# Learned estimates of DFT results for known or invented materials (not first-principles results)

[ML-r2SCAN+rVV10] Y8Se3S9 in P-1, S and Se on each other's sites, charge: 0: energy to exchange two nearby atoms = -0.04 eV
[ML-HSE06] SrZnF4 in R-3m: predicted band gap = 7.28 eV
[an ML model of a learned potential] a-Ta0.4Si0.35Y0.25O1.36N0.48: density = 5.67 g/cm³
[ML-r2SCAN with HSE06 band edges] ordered Ba0.8Sr0.2O in I4/m, Ca on the Sr site (Ca_Sr) (remark: further charges may be stable): transition level above valence band (+1/0) = 0.24 eV
[ML-HSE06] SnTeSe4 in C2/m: predicted band gap = 0.48 eV
[ML-r2SCAN] MnFe5Co2Ni3Pt in Cccm: plasma frequency = 5.37 eV
[ML-r2SCAN] PdSiSb in P21/c: bulk modulus = 108 GPa
[ML-r2SCAN+rVV10] Ni3SnTe4 in P63/mmc: shear modulus = 33.4 GPa
[an ML model of a learned potential] a-Sc0.55Si0.23Al0.14Ti0.08O1.1N0.37: density = 3.49 g/cm³
[ML-r2SCAN] BaPdGa3 in I4mm, (101) surface: work function = 2.51 eV
[ML-r2SCAN+rVV10] a-Y27As32Se41 (at.%) (remark: a learned potential made the glass): formation energy = -1.06 eV/atom
[ML-r2SCAN] Na4YAsO3 in R3m: mean electron effective mass = 0.55 electron masses
[ML-r2SCAN] C22H32S4 in P-1 (remark: without LO-TO splitting): highest zone-center phonon frequency = 3134 cm⁻¹
[ML-r2SCAN] Sr5LaAlHf3Ge2O18 in C2: formation energy = -3.26 eV per atom
[ML-r2SCAN+rVV10] Fm-3m NdSe(100) on C2/m AlNbO4(20-1) (remark: this method failed a lab check): work of separation = 0.89 J/m²
[ML-r2SCAN] Pd7Ge3 in C2/m, (11-2) slab: adsorption energy of F by r2SCAN = -0.30 eV
[ML-r2SCAN+rVV10] a-Ge15Si40Se45 (at.%) (remark: a learned potential made the glass): formation energy = -0.16 eV/atom
[ML-r2SCAN] PtO2 in P3121: electronic permittivity = 9.2
[ML-r2SCAN+rVV10 with HSE06 band edges] Zn2TeSe in P3m1, C on Te's site (remark: further charges may be stable): transition level above valence band (0/-1) = 0.27 eV
[ML-r2SCAN] HgAu4Ge2S7 in Cc: electronic permittivity by r2SCAN = 7.24
[ML-r2SCAN+rVV10 with HSE06 band edges] F-43m ScPdSb(110)/F-43m GaP(110): valence offset (film less substrate) = 1.09 eV
[ML-r2SCAN+U and HSE06] Ba2ScNi2Mo3O12 in I4/mmm: electronic permittivity = 6.14
[ML-r2SCAN+rVV10] a-SiO2–ZrO2–B2O3 (66.3 mol% SiO2, 30.1 mol% ZrO2, 3.6 mol% B2O3) (remark: a learned potential made the glass): Young's modulus = 68 GPa
[ML-r2SCAN] crystalline MoRu/amorphous HfSiO4 (remark: a learned potential made the glass): unrelaxed work of separation = 1.71 J/m²